Crystal	Symmetry	Case	Theory	Lattice thermal conductivity κl in the absence of isotopic disorder [W m-1 K-1]
monoclinic K₄ZnW₃O₁₂	No. 15	T/K = 300	ML-DFT-r2SCAN	0.63